{"compound": "RbNpF6", "space_group": "R-3m", "method": "ML-r2SCAN+rVV10", "effective hole mass [mₑ]": 34}
{"compound": "C16H10Br4O4", "space_group": "P-1", "method": "ML-r2SCAN+rVV10", "effective hole mass [mₑ]": 5.0}
{"compound": "AgAsGe2Se6", "space_group": "C2/c", "method": "ML-r2SCAN+rVV10", "effective hole mass [mₑ]": 0.91}
{"compound": "Pb2P2Se6", "space_group": "P2_1/c", "method": "ML-HSE06 with spin-orbit coupling where it matters, averaged at 300 K, over all directions", "avg. m_h* at the HSE06 level [mₑ]": 1.03}
{"compound": "Li2SrUSe4", "space_group": "P2/m", "method": "ML-r2SCAN+rVV10", "effective hole mass [mₑ]": 1.61}
{"compound": "FeV(AsO4)2(OH)2", "space_group": "I4_1md", "method": "ML-r2SCAN+U", "effective hole mass [mₑ]": 8.4}
{"compound": "Cs2BaI4", "space_group": "C2/m", "method": "ML-r2SCAN+rVV10", "effective hole mass [mₑ]": 2.50}
{"compound": "LaYScAlO6", "space_group": "P-1", "method": "ML-r²SCAN", "effective hole mass [mₑ]": 2.35}
{"compound": "TlCoVSe3", "space_group": "C2", "method": "ML-r²SCAN", "effective hole mass [mₑ]": 3.10}
{"compound": "ordered Al1.5In0.5Ag2HgTe5", "space_group": "R3m", "method": "ML-r2SCAN+rVV10, averaged at 300 K", "⟨m_h*⟩ [mₑ]": 0.59}
{"compound": "KRbNa4B6H24", "space_group": "P4/nmm", "method": "ML-r²SCAN", "effective hole mass [mₑ]": 4.2}
{"compound": "ordered K2.5Na0.5As", "space_group": "P6_3/mmc", "method": "ML-r2SCAN+rVV10", "effective hole mass [mₑ]": 4.5}
{"compound": "Sr3In6GaF19", "space_group": "R3", "method": "ML-r²SCAN", "effective hole mass [mₑ]": 8.5}
{"compound": "ThIn2P4N10", "space_group": "P2_12_12_1", "method": "ML-r²SCAN", "effective hole mass [mₑ]": 3.9}
{"compound": "C16H14P4O3S", "space_group": "P-1", "method": "ML-r2SCAN+rVV10", "effective hole mass [mₑ]": 9.0}
{"compound": "Bi2CuInO6", "space_group": "P31m", "method": "ML-r2SCAN+rVV10", "effective hole mass [mₑ]": 2.69}